Estimated by a model fitted to DFT

compound	theory	remark	result
Ti₂N(101)–Fe(110) interface	ML-r2SCAN+rVV10	this method has passed no lab check, and failed one on pairs that react	interfacial cleavage energy 3.42 J/m²
Fd-3m LuRh2(110) on Pnma ZrPtGe(100)	ML-r2SCAN+rVV10	-	work of separation (WoS) 4.36 J/m²